Estimates from a network trained on simulations (not simulated directly)

Calculations on the (1-20) surface of Mg15HgGe8Si8N32 (space group P1) with ML-r2SCAN yield an ionisation energy of 4.76 eV. Calculations on the (001) surface of InZrSbO6 (space group P21) with ML-r2SCAN yield an ionisation energy of 7.33 eV. With ML-r2SCAN, we obtain for the Ag2SeSiS4(0 0 1) surface (space group I-42m, No. 121) an ionisation energy of 5.01 eV. With ML-r2SCAN, we obtain for the Al2SiSe(1 1 0) surface (space group I-42d, No. 122) an ionisation energy of 5.28 eV. Calculations on the (100) surface of SrGa2TiO6 (space group C2/c) with ML-r2SCAN yield an ionisation energy of 6.27 eV. Calculations on the (110) surface of KAsSeO5 (space group C2/c) with ML-r2SCAN yield an ionisation energy of 6.50 eV. Calculations on the (0001) surface of LaMgAlGeTe2 (space group R-3m) with ML-r2SCAN yield an ionisation energy of 5.77 eV. With ML-r2SCAN+U, we obtain for the NiHgSi2O6(1 1 -1) surface (space group C2/c, No. 15) an ionisation energy of 7.04 eV.